Surrogate-model predictions

Within ML-estimated r2SCAN, N_O bound to a nearest-neighbour O vacancy carrying total charge -1 in bixbyite In2O3 is found to have an activation energy for migration of 2.36 eV.
Within surrogate HSE06, the In-on-Zr substitution immediately neighbouring an extra Cu atom between lattice sites in monoclinic ZrO2 (P21/c) (remark: shallow levels aren't counted) is found to have a +1/0 level, VBM-referenced of 2.67 eV.